Estimated by a model fitted to DFT

At the ML-estimated HSE06 level, a pair made of a P substitutional and a Ni substitutional (P_C–Ni_C) in C (carbon) (space group Fd-3m, #227) shows an E_bind (Ni_C^{2-} + P_C^{+} -> (Ni_C–P_C)^{-}, energy released on pairing) of 2.72 eV. According to ML-HSE06, a pair made of a Nb-for-Hf substitution and an In-for-Hf substitution (Nb_Hf–In_Hf) in monoclinic hafnia (remark: shallow levels aren't counted) has a (0/−) thermodynamic transition level above the valence band edge of 4.02 eV. According to surrogate HSE06, a pair made of the K interstitial and the Cu interstitial (K_i–Cu_i) in m-zirconium dioxide has an E_bind (Cu_i^{2+} + K_i^{+} -> (Cu_i–K_i)^{3+}, energy released on pairing) of -0.22 eV. According to ML-predicted HSE06, a pair made of the vanadium interstitial and a C-for-Ga substitution in wurtzite gallium(III) nitride has an E_bind (EF at midgap, energy released on pairing) of 1.21 eV. According to ML-predicted HSE06, a pair made of a Sn-for-Al substitution and a Ba-for-Al substitution (Sn_Al–Ba_Al) in w-aluminum nitride has an E_bind (EF at the VBM, energy released on pairing) of -0.37 eV. According to ML-HSE06, a pair made of the Cr interstitial and the Co interstitial (Cr_i–Co_i) in anatase titania (space group I41/amd, #141) has an E_bind (Co_i^{+} + Cr_i^{0} -> (Co_i–Cr_i)^{+}, energy released on pairing) of 0.3 eV. According to ML-predicted HSE06, Cd on Mg's site next to Zn on Mg's site in MgO (space group Fm-3m) has an E_bind (EF at the CBM, energy released on pairing) of 0.09 eV. At the ML-estimated HSE06 level, In on Zn's site next to Re on Zn's site in zinc-blende ZnS (space group F-43m) shows an E_bind (In_Zn^{+} + Re_Zn^{+} -> (In_Zn–Re_Zn)^{2+}, energy released on pairing) of -0.26 eV. At the ML-estimated HSE06 level, the S–vacancy pair moving on the Si sublattice in SiC (silicon carbide) (space group F-43m, #216) (3C, q=-2) shows a migration barrier of 4.49 eV. According to surrogate HSE06, a pair made of the Fe interstitial and a S-for-O substitution (Fe_i–S_O) in wurtzite zinc(II) oxide has an E_bind (S_O^{0} + Fe_i^{+} -> (S_O–Fe_i)^{+}, energy released on pairing) of 0.06 eV. At the ML-HSE06 level, migration of the Hf interstitial in SnO (stannous oxide) (space group P4/nmm, #129) (tetragonal, q=+2) shows a migration barrier of 1.44 eV. At the estimated HSE06 level, Pd on Ge's site next to interstitial Mn in zinc-blende SiGe (space group F-43m) (an ordered alloy) (remark: shallow levels aren't counted) shows a (0/−) thermodynamic transition level above the valence band edge of 0.87 eV. According to ML-estimated HSE06, a pair made of the Li interstitial and a Sr-for-Be substitution (Li_i–Sr_Be) in wurtzite beryllia (space group P63mc, #186) (remark: shallow levels aren't counted) has a (2+/+) thermodynamic transition level above the valence band edge of 0.35 eV. According to surrogate HSE06, a pair made of the H interstitial and a Cl-for-N substitution (H_i–Cl_N) in h-boron nitride has an E_bind (Cl_N^{2+} + H_i^{+} -> (Cl_N–H_i)^{3+}, energy released on pairing) of -1.49 eV. According to ML-HSE06, a pair made of a Si-for-Ga substitution and a Mo-for-Ga substitution (Si_Ga–Mo_Ga) in monoclinic gallium(III) oxide (remark: shallow levels aren't counted) has a (3+/2+) thermodynamic transition level above the valence band edge of 1.78 eV. According to ML-r²SCAN, the Li–vacancy pair moving on the Co sublattice in Co (cobalt) (space group P63/mmc, #194) (hcp) has a migration barrier of 0.85 eV. At the ML-predicted HSE06 level, a pair made of a P-for-Al substitution and an O-on-Al antisite (P_Al–O_Al) in alpha-aluminum oxide (remark: shallow levels aren't counted) shows a (−/2−) thermodynamic transition level above the valence band edge of 5.44 eV. According to estimated HSE06, a pair made of the vanadium interstitial and a Ni substitutional in diamond cubic silicon (space group Fd-3m, #227) has an E_bind (Ni_Si^{-} + vanadium_i^{+} -> (Ni_Si–vanadium_i)^{0}, energy released on pairing) of 1.41 eV. At the ML-estimated HSE06 level, Be on Si's site next to Na on Si's site in alpha-quartz SiO2 (space group P3221) shows an E_bind (Be_Si^{-} + Na_Si^{-} -> (Be_Si–Na_Si)^{2-}, energy released on pairing) of 1.68 eV. At the estimated HSE06 level, a pair made of a Mn-for-Si substitution and a Mg-for-Si substitution (Mn_Si–Mg_Si) in sinoite (disilicon dinitride oxide) shows an E_bind (EF at the CBM, energy released on pairing) of -2.17 eV. At the ML-HSE06 level, C on W's site next to interstitial H in 2H-WS2 (space group P63/mmc) shows an E_bind (EF at midgap, energy released on pairing) of 2.64 eV. At the ML-HSE06 level, a pair made of the N interstitial and a S-for-O substitution (N_i–S_O) in cubic scandia (space group Ia-3, #206) shows an E_bind (EF at the CBM, energy released on pairing) of 0.38 eV. According to ML-predicted HSE06, As on Ge's site next to interstitial Co in diamond-cubic Ge (space group Fd-3m) has an E_bind (neutral defects, energy released on pairing) of -0.08 eV. According to ML-HSE06, a pair made of a Si-site vacancy and a Sb-for-Si substitution (V_Si–Sb_Si) in β-silicon nitride (remark: shallow levels aren't counted) has a (0/−) thermodynamic transition level above the valence band edge of 1.27 eV.